Estimates only: a machine-learned model predicted what each named method would give, and no value below is a calculation or measurement. Some random noise has been added.

The entry for an interstitial Ni atom at the plane of contact between YGe and SiGe(001) (remark: an idealized interface) records the surrogate r2SCAN meta-GGA interface segregation energy (referenced to the dopant inside the semiconductor, negative if the best interface site attracts it) as about -2.1 eV.
Surrogate r2SCAN meta-GGA | PdCu on Ge(001) with substitutional Be at the interface (remark: an idealized interface) | interface segregation energy (lowest-energy interface site minus semiconductor bulk site) | -0.80 eV
Within surrogate HSE06 hybrid DFT, the pairing energy (neutral defects, isolated defects minus complex) for Ni at an interstitial site next to S at an interstitial site in hafnium(IV) silicate (#141) comes to 4.1 eV.
At the surrogate HSE06 hybrid DFT level, the binding energy for neutral defects (> 0 is attractive) for Cr(Ga)-Mo(i) in beta-Ga2O3 (C2/m, No. 12) is 1.7 eV.
Checked the surrogate r2SCAN meta-GGA segregation energy (minimum dopant energy over interface sites minus its energy within the semiconductor) for an interstitial Ag atom at the GdSi2/Si(110) interface (remark: an idealized interface) and got -2.8 eV.
When the Be_Ge–Ru_i pair in diamond-cubic germanium (Fd-3m, No. 227) is treated with surrogate HSE06 hybrid DFT, the pair binding energy (isolated defects minus complex) for neutral defects is 2.0 eV.
